Predictions of a model fitted to DFT

ML-r²SCAN+rVV10 run on Hf(TeO3)2 in Cm finished: formation energy from the elements = -1.97 eV/atom